* NaBr (100) [Fm-3m]/ZnS (10-10) [P6_3mc] [4H polytype] heterointerface: ML-r2SCAN+rVV10 with HSE06 band edges valence offset (film less substrate) -1.13 eV